Estimated by a model fitted to DFT

| Crystal | Theory | Remark | Work of separation [J/m²] |
|---|---|---|---|
| rhombohedral PdCoO₂(011̄2)/cubic RbBr(110) interface | ML-predicted r2SCAN+rVV10 | this method failed a lab check: work of separation | 0.5 |
| orthorhombic Ni₃B(010)/tetragonal Fe₂B(101) interface | ML-predicted r2SCAN+rVV10 | - | 4.7 |
| hexagonal Tm(101̄0)/orthorhombic YSi(010) interface | ML-predicted r2SCAN+rVV10 | - | 2 |
| cubic KZnF₃(100)/cubic BaZrO₃(100) interface | ML-predicted r2SCAN+rVV10 | - | 2.4 |
| cubic LaSn₃(111)/rhombohedral Bi₂Te₃(0001) interface | ML-predicted r2SCAN+rVV10 | this method failed a lab check: work of separation | 0.5 |
| cubic CeO₂(110)/cubic GaSb(110) interface | ML-predicted r2SCAN+rVV10 | - | 0.5 |
| tetragonal TiAl₃(101)/tetragonal FePt(101) interface | ML-predicted r2SCAN+rVV10 | - | 3.9 |
| C15 NdPt₂(110)/monoclinic La₂Si₂O₇(011) interface | ML-predicted r2SCAN+rVV10 | this method failed a lab check: work of separation | 1.6 |